These calculated values have been blurred a little, so none is exact

alpha-alumina in R3̄c, native oxygen interstitial paired with a chlorine dopant on an oxygen site (Oᵢ–Cl_O) / approximate HSE06 / association energy for neutral defects (energy released on pairing): 4.58 eV
wurtzite gallium nitride in P6₃mc, germanium dopant on a gallium site paired with an iron dopant on a gallium site (GeGa–FeGa) / approximate HSE06 / association energy for neutral defects (energy released on pairing): 0.62 eV
silicon-I, interstitial hydrogen atom paired with a substitutional selenium dopant (Hᵢ–Se_Si) / approximate HSE06 / association energy for Se_Si⁰ + Hᵢ¹⁺ → (Se_Si-Hᵢ)¹⁺ (energy released on pairing): 2.35 eV
HZO (HfZrO₄) in Pc, strontium dopant on a hafnium site paired with an aluminum dopant on a zirconium site (SrHf–AlZr), an ordered alloy / approximate HSE06 (remark: the host may rearrange around Al_Zr–Sr_Hf(0)) / association energy for neutral defects (energy released on pairing): 1.74 eV
monoclinic hafnium oxide, hafnium-site vacancy paired with a tin dopant on a hafnium site (VHf–SnHf) / approximate HSE06 (remark: Sn_Hf–v_Hf(-4) may not be converged; Sn_Hf–v_Hf can rearrange into a lower defect; v_Hf(-4) may not be converged) / association energy for Sn_Hf⁰ + V_Hf⁴⁻ → (Sn_Hf-V_Hf)⁴⁻ (energy released on pairing): 0.1 eV
4H-silicon carbide, interstitial hydrogen atom paired with a phosphorus dopant on a silicon site (Hᵢ–P_Si) / approximate HSE06 / association energy for P_Si¹⁺ + Hᵢ¹⁻ → (P_Si-Hᵢ)⁰ (energy released on pairing): 0.54 eV